According to ML-r2SCAN+rVV10, a-In₀.₇₃Sr₀.₂₇O₁.₀₁N₀.₂₃₇ (remark: a learned potential made the glass) has a formation energy of -1.77 eV per atom. According to ML-r2SCAN, a film of IrRe on a-HfSiO₄ (remark: a learned potential made the glass) has a work per unit area to separate the interface without relaxation of 1.16 J m-2. According to ML-r2SCAN+rVV10, amorphous 53.6HfO₂–43.3SiO₂–3.1Al₂O₃ (mol%) (remark: a learned potential made the glass) has an elastic modulus (E) of 102 GPa. At the ML-r2SCAN+rVV10 level, Sr₇MgO₈ in C2 shows a low-frequency dielectric constant of 19.5. At the ML-r2SCAN level, Al₂SrTe₄ in I-4 shows a κL (avg., isotopically pure, 300 K, r2SCAN-BTE) of 0.72 W/mK. At the ML-r2SCAN level, F-doped Au at 850 K shows a free energy of solute segregation to grain boundaries of -0.43 eV. According to ML-r2SCAN, Sn₂ZnMg in Cmm2 has a ħω_p (r²SCAN) of 7.29 eV. According to ML-r2SCAN+rVV10, Co₃GaTe₆ in P3m1 has an E_form of -0.17 eV per atom.